Estimates for ideal, clean interfaces

When I-4 Ni3P(101) on I4/mcm Ta2Si(112) is calculated with surrogate r2SCAN+rVV10, the work of separation per unit area is 4.2 J/m^2.
When I4/mmm ZrAl3(001) grown on Fm-3m LuS(100) is calculated with surrogate r2SCAN+rVV10, the work of separation per unit area is 1.6 J/m^2.